A fitted model's guesses for possibly hypothetical materials (not first-principles results):

Compound & Space group & System & Functional & Remark & Result \\
\hline
MgP2 & P21/c & Cr dopant on a P site (Cr_P), in the growth that favours it most & ML-r2SCAN with HSE06 band edges & further charges may be stable & formation energy with the Fermi level at midgap 3.20 eV \\
scheelite-type lutetium(III) phosphate & - & - & ML-r2SCAN & - & high-frequency dielectric constant ε_∞ 3.39 \\
SrZr0.75Sn0.25O3/PbSnO3 on Sr0.5Ca0.5Zr0.75Ti0.25O3(001) & - & - & an ML model of a dielectric-dependent hybrid+SOC & this method failed a lab check & barrier height for electrons going from SrZr0.75Sn0.25O3 to PbSnO3 -2.16 eV \\
SrPtGa6 & P4/mmm & (101) surface & ML-r2SCAN & - & surface energy γ 0.96 J m-2 \\